Estimates, from a fitted model

For each compound: ML-estimated melting point [K]; ML-estimated coefficient of linear thermal expansion [10⁻⁶/K]; ML-estimated Debye temperature θ_D [K]
MnPtAs = 1200 11.0 195
Tm0.96Se0.06Te0.94 = 2100 13.9 182
GdLu2 (Fd-3m) = 1700 9.9 179
SeOF3 = 290 33.7 187
Rb$_7$SmTe$_2$Br$_{18}$ = 830 37.8 124
Y$_{0.6}$Ho$_{0.4}$S$_{0.99}$O$_{0.006}$ (Fm$\bar{3}$m, #225) = 2300 12.7 286
Tb$_5$Mg$_4$ = 1100 15.7 217
rhenium(IV) bromide (ReBr$_4$) = 580 29.1 124